Estimated by a model fitted to DFT

estimated r2SCAN+rVV10 run on cubic CaO(100)/rhombohedral IrF₃(101̄1) stack finished: ideal work of separation (W_sep) = 1.72 J/m²
estimated r2SCAN+rVV10 run on I4/m Nb5Se4(100) on F-43m ZnTe(110) (remark: this method failed a lab check: work of separation) finished: ideal work of separation (W_sep) = 0.22 J/m²
estimated r2SCAN+rVV10 run on cubic Si(110)/tetragonal ScVO₄(101) stack finished: ideal work of separation (W_sep) = 0.97 J/m²
estimated r2SCAN+rVV10 run on Fd-3m HfMo2(100) on P4/mmm BaNb4O6(100) finished: ideal work of separation (W_sep) = 3.46 J/m²
estimated r2SCAN+rVV10 run on rhombohedral B₁₃C₂(0001)/trigonal MgAl₂C₂(0001) stack (remark: this method failed a lab check: work of separation) finished: ideal work of separation (W_sep) = 2.97 J/m²
estimated r2SCAN+rVV10 run on Ba(110) deposited on TiAl-terminated antiperovskite-type Ti₃AlC(111) (remark: this method has passed no lab check, and failed one on pairs that react) finished: separation work = 1.67 J/m²
estimated r2SCAN+rVV10 run on scheelite-type CaZnF₄(001)/tetragonal CuBSe₂(101) stack finished: ideal work of separation (W_sep) = 0.55 J/m²
estimated r2SCAN+rVV10 run on layered antiperovskite Na₄OI₂(001)/rhombohedral Ga₃PO₇(112̄0) stack finished: ideal work of separation (W_sep) = 0.94 J/m²
estimated r2SCAN+rVV10 run on Fm-3m VN(100) on Pm-3n V3Sn(111) finished: ideal work of separation (W_sep) = 3.19 J/m²
estimated r2SCAN+rVV10 run on wurtzite CuI(101̄0)/SiC(110) (F4̄3m) stack finished: ideal work of separation (W_sep) = 1.16 J/m²
estimated r2SCAN+rVV10 run on fcc Au(100)/rhombohedral PdCoO₂(0001) stack finished: ideal work of separation (W_sep) = 3.56 J/m²
estimated r2SCAN+rVV10 run on Re(0001) deposited on FeB-type TiSi(110) (remark: this method has passed no lab check, and failed one on pairs that react) finished: separation work = 3.81 J/m²
estimated r2SCAN+rVV10 run on Fm-3m SrF2(110) on Pnma P2O5(100) finished: ideal work of separation (W_sep) = 0.29 J/m²
estimated r2SCAN+rVV10 run on P21/m HfTe3(001) on P-4m2 AlInP2(112) [zincblende (110)] (remark: this method failed a lab check: work of separation) finished: ideal work of separation (W_sep) = 0.45 J/m²
estimated r2SCAN+rVV10 run on cubic VN(100)/tetragonal SnO₂(110) stack (remark: this method failed a lab check: work of separation) finished: ideal work of separation (W_sep) = 1.49 J/m²
estimated r2SCAN+rVV10 run on tetragonal TaMoN(001)/cubic SrTl(100) stack finished: ideal work of separation (W_sep) = 1.25 J/m²